Rough figures, taken from calculations and perturbed at random

[approximate HSE06] wurtzite GaN, C on N's site next to interstitial F (remark: C_N–F_i can rearrange into a lower defect; F_i can rearrange into a lower defect): binding energy (positive if they attract) (C_N(-1) + F_i(-1) → C_N–F_i(-2)) = -0.11 eV
[approximate HSE06] polar orthorhombic HfO2, one Sc atom in place of a host Hf atom next to substitutional Y on the Hf site: Fermi-level-dependent binding energy at the conduction band's bottom = -0.15 eV
[approximate HSE06] α-quartz SiO2, P atom occupying a Si site next to a vacant O site: binding energy when E_F lies at the conduction band's bottom = 0.93 eV
[approximate HSE06] monoclinic ZrO2, nearest-neighbour pair of Si on the Zr sublattice and the Mg-on-Zr substitution: binding energy (positive if they attract) (Mg_Zr(-2) + Si_Zr(0) → Mg_Zr–Si_Zr(-2)) = 0.51 eV
[approximate HSE06] crystalline InGaZnO4, with Ga and Zn ordered in rows, nearest-neighbour configuration of the Al_Zn substitutional defect and interstitial H: binding energy evaluated at the conduction band's bottom = -0.33 eV
[approximate HSE06] cubic BN, C on B's site next to O on N's site (remark: C_B–O_N(-3) has rearranged away from the named sites; some electrons of C_B–O_N(-3) may be the host's own): pair binding energy at total charge -3 = 1.87 eV
[approximate HSE06] zinc-blende InP [F-43m], Mg_In-O_P complex: Fermi-level-dependent binding energy at mid-gap = 0.85 eV
[approximate HSE06] zircon-type HfSiO4, vacancy on the O sublattice with a vacancy on the Si sublattice as its nearest neighbour (remark: the host may rearrange around v_O–v_Si(+1); v_O–v_Si can rearrange into a lower defect; v_Si can rearrange into a lower defect): binding energy of the +1 complex = 4.13 eV
[approximate HSE06] β-Ga2O3 [C2/m], hafnium on the gallium site beside a beryllium atom occupying a gallium site: fixed-charge binding energy for Be_Ga(0) + Hf_Ga(+1) → Be_Ga–Hf_Ga(+1) = 0.08 eV
[approximate HSE06] wurtzite ZnO, complex of Al substituting for Zn and substitutional Al on the Zn sublattice: binding energy for E_F pinned at the conduction band's bottom = -0.5 eV
[approximate HSE06] anatase TiO2, H at an interstitial site next to a single Mg atom replacing Ti: stabilization energy of the pair in Mg_Ti(-2) + H_i(+1) → Mg_Ti–H_i(-1) = 0.89 eV
[approximate HSE06] HfZrO4 [Pc], C in place of one O atom paired with a vacancy on the O site, an ordered alloy: binding energy of the pair in charge state +3 = 0.53 eV
[approximate HSE06] diamond, Mg_C-V_C complex: neutral complex dissociation energy = 9.2 eV
[approximate HSE06] bixbyite In2O3, nearest-neighbour pair of F at an interstitial site and Hf occupying one In site (remark: Hf_In–F_i can rearrange into a lower defect; F_i can rearrange into a lower defect): energy lowering upon pairing, Hf_In(+1) + F_i(-1) → Hf_In–F_i(0) = 1.22 eV
[approximate HSE06] diamond cubic Si, Si_i defect adjacent to substitutional Sn on the Si site: binding energy with pair and constituents neutral = 0.24 eV
[approximate HSE06] hexagonal La2O3, substitutional N on the O sublattice next to a vacancy on the O site (remark: a level of v_O(-1) may be missing; a level of N_O–v_O may be missing): charge-conserving binding energy for N_O(-1) + v_O(-1) → N_O–v_O(-2) = -0.44 eV